# Properties predicted by machine learning for real and hypothetical materials (not calculations)

BeNi2(PO4)2 in R-3, neutral Ni vacancy, Ni-rich | ML-r2SCAN+U | energy of formation 5.90 eV
SnHgCs₂ (112) surface in Cmcm, orthorhombic, from the bulk band edges | ML-r2SCAN meta-GGA | E_vac − E_VBM 2.28 eV
β-In₀.₅Al₀.₅GaO₃/β-Ga₁.₂₅Al₀.₇₅O₃ heterojunction on β-AlGaO₃(2̄01) | an ML model of a dielectric-dependent hybrid + SOC (remark: this method failed a lab check) | band offset CBM(β-Al₀.₇₅Ga₁.₂₅O₃) − CBM(β-Al₀.₅In₀.₅GaO₃) 0.63 eV
IrO2 on AlGaSb2(110) | ML-r2SCAN meta-GGA | energy per unit interface area -4.56 J/m^2